Surrogate-model predictions

YCuS2 (100) covered by CaWO4 (101)
functional: ML-r2SCAN+rVV10
work of separation: 0.7 J/m²

PtAl (100) covered by Pt (111)
functional: ML-r2SCAN+rVV10
work of separation: 3.8 J/m²

MoSi2 (001) covered by TiRe (100)
functional: ML-r2SCAN+rVV10
work of separation: 6.5 J/m²

BaS (100) covered by Sn (110)
functional: ML-r2SCAN+rVV10
remark: this method failed a lab check: work of separation
work of separation: 0.4 J/m²